Estimates for ideal, clean interfaces

crystal	functional	remark	result
Cmcm TaB(111) on P63/mmc AgCoO2(0001)	surrogate r2SCAN+rVV10	this method failed a lab check: work of separation	work per unit area to separate the interface into two free surfaces 2.56 J/m²
litharge-structured PbO(001) covered by Al(111)	surrogate r2SCAN+rVV10	this method failed a lab check: a work of adhesion's change between two substrates	reversible work per unit area to separate the interface into two free surfaces 0.45 J/m²
YbHg(110) grown on SiC(110) (F-43m)	surrogate r2SCAN+rVV10	this method failed a lab check: work of separation	work per unit area to separate the interface into two free surfaces 2.26 J/m²
TiC(100) grown on wurtzite CuI(10-10)	surrogate r2SCAN+rVV10	this method failed a lab check: work of separation	work per unit area to separate the interface into two free surfaces 0.71 J/m²
Ti3Se4(10-10) grown on Y2Ti2O7(110)	surrogate r2SCAN+rVV10	this method failed a lab check: work of separation	work per unit area to separate the interface into two free surfaces 1.44 J/m²
HoAs(100) grown on SiGe(110)	surrogate r2SCAN+rVV10	this method failed a lab check: work of separation	work per unit area to separate the interface into two free surfaces 1.22 J/m²
rock salt-structured HfN(110) covered by Sc(0001)	surrogate r2SCAN+rVV10	this method has passed no lab check, and failed one on pairs that react	reversible work per unit area to separate the interface into two free surfaces 3.88 J/m²
I4/mmm Pt2Si(100) on P4mm PbTiO3(100)	surrogate r2SCAN+rVV10	this method failed a lab check: work of separation	work per unit area to separate the interface into two free surfaces 1.25 J/m²
ZrB2(10-11) grown on Mo2C(101)	surrogate r2SCAN+rVV10	-	work per unit area to separate the interface into two free surfaces 4.24 J/m²
HfC(100) grown on La2Sn2O7(100)	surrogate r2SCAN+rVV10	this method failed a lab check: work of separation	work per unit area to separate the interface into two free surfaces 1.82 J/m²
Ac(100) grown on Ir4Si5(001)	surrogate r2SCAN+rVV10	-	work per unit area to separate the interface into two free surfaces 2.63 J/m²
Pd3Sn(100) grown on Cu3Ge(001)	surrogate r2SCAN+rVV10	-	work per unit area to separate the interface into two free surfaces 3.15 J/m²
YIr2(111) grown on Ti3O(0001)	surrogate r2SCAN+rVV10	-	work per unit area to separate the interface into two free surfaces 4.38 J/m²
TmAu(110) grown on Zr(10-10)	surrogate r2SCAN+rVV10	-	work per unit area to separate the interface into two free surfaces 2.75 J/m²
ZrPtGe(100) grown on RuS2(100)	surrogate r2SCAN+rVV10	this method failed a lab check: work of separation	work per unit area to separate the interface into two free surfaces 3.17 J/m²
Ru(0001) grown on CuBSe2(101)	surrogate r2SCAN+rVV10	this method failed a lab check: work of separation	work per unit area to separate the interface into two free surfaces 2.32 J/m²
RbLuSe2(10-14) grown on RbLuS2(10-14)	surrogate r2SCAN+rVV10	-	work per unit area to separate the interface into two free surfaces 0.97 J/m²
KLaO2(10-14) grown on FeS2(100)	surrogate r2SCAN+rVV10	-	work per unit area to separate the interface into two free surfaces 0.68 J/m²
Fe(110) grown on Rb2O(100)	surrogate r2SCAN+rVV10	this method failed a lab check: work of separation	work per unit area to separate the interface into two free surfaces 0.58 J/m²
NdPt2(110) grown on YB12(100)	surrogate r2SCAN+rVV10	-	work per unit area to separate the interface into two free surfaces 3.36 J/m²
Ti(10-10) grown on HfN(100)	surrogate r2SCAN+rVV10	-	work per unit area to separate the interface into two free surfaces 3.62 J/m²
Pnma Sn2S3(001) on R-3m RbLaS2(0001)	surrogate r2SCAN+rVV10	-	work per unit area to separate the interface into two free surfaces 0.25 J/m²
V-terminated cubic perovskite-structured SrVO3(001) covered by CuAu(101)	surrogate r2SCAN+rVV10	this method has passed no lab check, and failed one on pairs that react	reversible work per unit area to separate the interface into two free surfaces 1.16 J/m²
Ta2Te3(20-1) grown on Nb3B2(111)	surrogate r2SCAN+rVV10	-	work per unit area to separate the interface into two free surfaces 1.59 J/m²
Y3Ge5(001) grown on SrS(100)	surrogate r2SCAN+rVV10	this method failed a lab check: work of separation	work per unit area to separate the interface into two free surfaces 0.69 J/m²
P4mm PbTiO3(100) on Fm-3m BaS(100)	surrogate r2SCAN+rVV10	-	work per unit area to separate the interface into two free surfaces 0.8 J/m²
Zr5Ge3(10-10) grown on ScSe(100)	surrogate r2SCAN+rVV10	-	work per unit area to separate the interface into two free surfaces 1.91 J/m²
Ti3AlC2(0001) grown on body-centered cubic W(100)	surrogate r2SCAN+rVV10	-	work per unit area to separate the interface into two free surfaces 4.52 J/m²
ζ-Fe2N-structured Mo2C(111) covered by Pt(111)	surrogate r2SCAN+rVV10	this method has passed no lab check, and failed one on pairs that react	reversible work per unit area to separate the interface into two free surfaces 4.02 J/m²
PbS(110) grown on cubic CuI(110)	surrogate r2SCAN+rVV10	-	work per unit area to separate the interface into two free surfaces 0.74 J/m²
I41/a CaWO4(001) on P4/nmm WO3(001)	surrogate r2SCAN+rVV10	-	work per unit area to separate the interface into two free surfaces 0.56 J/m²
P(010) grown on FeBO3(10-11)	surrogate r2SCAN+rVV10	-	work per unit area to separate the interface into two free surfaces 0.37 J/m²